Estimated by a model fitted to DFT

α-Al2O3, Si on the O site beside Mo in place of one Al atom; estimated HSE06; charge-conserving binding energy for Mo_Al(+1) + Si_O(+2) → Mo_Al–Si_O(+3) 0.98 eV